Crystal & Space group & Functional & Result \\
\hline
K3Np2F7 & P-1 & ML-r2SCAN+U & maximum local spin magnetic moment μ_spin within a sphere 3.6 μB \\
Ca10La4Mg7Sn3 & P3 & ML-r2SCAN meta-GGA & unscreened free-carrier plasma energy ħω_p 1.5 eV \\